Learned estimates of DFT results for real and hypothetical materials (not simulated directly)

formula, symmetry, case, method, remark, transition level above valence band (0/-1) [eV]
AlGe2, #14, antimony dopant on a germanium site (Sb(Ge)), ML-DD-RSH-CAM, further charges may be stable, 1.07
Ca3Hf2ZrN6, #12, missing nitrogen atom (v(N)), ML-DD-RSH-CAM, further charges may be stable, 2.02
GeSi, #216, iron dopant on a silicon site (Fe(Si)), ML-r2SCAN with HSE06 band edges, further charges may be stable, 0.64
Hf2(CN2)N2, #164, aluminum dopant on a hafnium site (Al(Hf)), ML-r2SCAN with HSE06 band edges, further charges may be stable, 0.40
Li4TeO5, I4/m, N on O's site, ML-HSE06, further charges may be stable, 2.25
BaZnAsF, #129, potassium dopant on a barium site (K(Ba)), ML-DD-RSH-CAM, further charges may be stable, 0.03
Cd2(AlO3)F, Pnma, O vacancy, ML-r2SCAN with HSE06 band edges, further charges may be stable, 3.23
Sr2InTaO6, #12, samarium dopant on a strontium site (Sm(Sr)), ML-r2SCAN with HSE06 band edges, further charges may be stable; 4f levels left out, 5.24
ZnBeTe2, Pmn21, Li on Be's site, ML-r2SCAN+rVV10 with HSE06 band edges, further charges may be stable, 0.04
Ag2PSe3, #19, antimony dopant on a selenium site (Sb(Se)), ML-r2SCAN with HSE06 band edges, further charges may be stable, 0.77
KLuSe2, #166, selenium-on-lutetium antisite defect (Se(Lu)), ML-r2SCAN with HSE06 band edges, further charges may be stable, 1.26
ZrO2, #14, niobium dopant on a zirconium site (Nb(Zr)), ML-HSE06, further charges may be stable, 4.38
orthorhombic CdP2, -, missing cadmium atom (v(Cd)), ML-r2SCAN with HSE06 band edges, further charges may be stable, 0.32
Sr2SnO4, #64, lithium dopant on a tin site (Li(Sn)), ML-DD-RSH-CAM, further charges may be stable, 2.49
La2O2(O2), #12, nitrogen dopant on an oxygen site (N(O)), ML-r2SCAN with HSE06 band edges, further charges may be stable, 2.70
Sb2O5, P21/m, Sb vacancy, ML-HSE06, further charges may be stable, 1.89
Ba2GaGeN, #11, potassium dopant on a barium site (K(Ba)), ML-r2SCAN+rVV10 with HSE06 band edges, further charges may be stable, 0.00
TiGeO4, #216, hydrogen interstitial defect (H(i)), ML-DD-RSH-CAM, further charges may be stable, 7.01
Cu2Co2SeS3, #5, missing copper atom (v(Cu)), ML-HSE06, further charges may be stable, 0.07
Hf7VO16, #225, silicon dopant on a vanadium site (Si(V)), ML-r2SCAN with HSE06 band edges, further charges may be stable, 1.55
Ag2BeGeSe4, #82, arsenic dopant on a selenium site (As(Se)), ML-HSE06, further charges may be stable, 0.89
Mg4AcO(BO3)3, Cm, O vacancy, ML-HSE06, further charges may be stable, 5.87
Ge3N4, #176, gallium dopant on a germanium site (Ga(Ge)), ML-r2SCAN with HSE06 band edges, further charges may be stable, 0.94
CdGaON, #29, lithium dopant on a cadmium site (Li(Cd)), ML-r2SCAN with HSE06 band edges, further charges may be stable, 0.85